C2/m TaTe2(20-1) on Pnma ScAlO3(001) by ML-r2SCAN+rVV10 with HSE06 band edges (remark: this method failed a lab check) -> barrier height Φ$_{Bn}$ 4.1 eV
K2Nb6CrFeAg2 in Cmm2, (001) surface by ML-r2SCAN -> work function 2.2 eV
AsGaO$_{4}$ in No. 152, interstitial hydrogen (H$_\text{i}$) by ML-DD-RSH-CAM (remark: further charges may be stable) -> transition level ε(+/0) measured from the VBM 6.7 eV
Au5GeBi2 in Cm, (010) surface by ML-r2SCAN -> work function 4.4 eV
HgNa$_{4}$Se$_{8}$Sn$_{2}$Sr in No. 6 by ML-r2SCAN+rVV10 -> ΔH$_{f}$ -1.0 eV/atom
amorphous SiO$_{2}$/HfO$_{2}$ with a mixed-oxide dipole layer (75% Cs, 25% Sc) by ML-r2SCAN (remark: a learned potential made the glass; this method failed a lab check; the HfO2 is largely crystalline) -> V$_{t}$ shift -1.75 V
S$_{3}$SeZr$_{2}$ in No. 12, bromine-on-selenium substitution (Br$_\text{Se}$) by ML-HSE06 (remark: further charges may be stable) -> acceptor ionization energy (0/-) 1.6 eV
Sr16Ta6H4O35 in P63/m by ML-r2SCANh (remark: without LO-TO splitting) -> maximum zone-center phonon frequency (no LO-TO splitting) 2743 cm-1
monolayer MoS2 on W(110) by ML-r2SCAN+rVV10 with HSE06 band edges (remark: this method failed a lab check) -> barrier height Φ$_{Bn}$ 0.8 eV
amorphous 61Sc$_{2}$O$_{3}$-34K$_{2}$O-5P$_{2}$O$_{5}$ (mol%) by ML-r2SCAN (remark: a learned potential made the glass) -> static dielectric constant 14
CrGa$_{2}$Ta$_{6}$ in No. 189 by ML-r2SCAN+rVV10 -> G 90 GPa
BiCsSe$_{2}$ in No. 15 by ML-HSE06 -> predicted band gap 2.1 eV